1. In<sub>3</sub>WO<sub>6</sub> [Cm, No. 8]: ML-DFT (r2SCAN) bulk modulus 143 GPa
2. Co<sub>7</sub>N<sub>24</sub> [Im-3m, No. 229]: ML-DFT (r2SCAN) bulk modulus 77 GPa
3. Sr<sub>5</sub>Mn<sub>2</sub>N<sub>4</sub> [P4/ncc, No. 130]: ML-DFT (r2SCAN) bulk modulus 53 GPa
4. V<sub>4</sub>FeH<sub>11</sub>C<sub>8</sub>O<sub>15</sub> [P2<sub>1</sub>/m, No. 11]: ML-r2SCAN+rVV10 bulk modulus 38.8 GPa
5. Ta<sub>2</sub>Ir<sub>8</sub>O<sub>7</sub> [P4/mmm, No. 123]: ML-DFT (r2SCAN) bulk modulus 271 GPa
6. W<sub>3</sub>OsC<sub>4</sub> [P-6m2, No. 187]: ML-DFT (r2SCAN) bulk modulus 367 GPa
7. SrIrO<sub>3</sub> [C2/c, No. 15]: ML-DFT (PBEsol) bulk modulus 155 GPa
8. Fe<sub>2</sub>Co<sub>7</sub>Ni<sub>7</sub>Ir<sub>8</sub> [Fmmm, No. 69]: ML-DFT (r2SCAN) bulk modulus 248 GPa